A machine-learned model estimated all of the following values to approximate the stated functional; they are not calculations or measurements. Some random noise has been added.

In the ML-predicted hybrid DFT (HSE06) description of an adsorbed Fe atom and Hf on the W sublattice side by side in ML WS₂, the pair binding strength (energy by which the neutral pair lies below its separate neutral constituents) is 2.5 eV.
According to ML-predicted DFT (r2SCAN), the separation energy per unit area (after relaxation, impurity kept on the side that minimizes the energy) for the Au (111)/corundum-type Ga₂O₃ (11-20) stack with O at a dose of 3.9e14 cm^-2 between the layers (remark: not checked against measurements) equals 1.0 J m-2.
Next is the Sn (100)/VN (001) interface with C at a dose of 2.7e14 cm^-2 (remark: not checked against measurements), where ML-predicted DFT (r2SCAN) puts the work of adhesion (energy per area to part the interface into relaxed surfaces, leaving the impurity where the energy is lower) at 0.9 J m-2.
Note on the N-on-Ge substitution sitting between the a-Lu₀.₈Nb₀.₂O₁.₇ film and the Ge (001) surface (remark: an idealized interface; a learned potential made the glass): dopant segregation energy (best interface site relative to the semiconductor interior, negative if the interface is preferred) with ML-predicted DFT (r2SCAN) is about -0.94 eV.
Within ML-predicted DFT (r2SCAN), the relaxed work of adhesion for a film of Cu₃Au (111) on Ni₂Si (101) with 7.4e14 atoms/cm² of F at the interface (remark: not checked against measurements) comes to 0.7 J m-2.
Applied to an interstitial Pd atom held at a vacant site bordered by two Te in substitutional positions in diamond-cubic Ge, ML-predicted hybrid DFT (HSE06) gives the trapping energy (energy released when the neutral cluster binds one more neutral interstitial) as 2.0 eV.
The ML-predicted hybrid DFT (HSE06) binding energy of the complex for neutral pair from neutral constituents (positive = bound) for Ru on Ge's site next to interstitial Li in zinc-blende SiGe (F-43m, an ordered alloy) is about 1.74 eV.
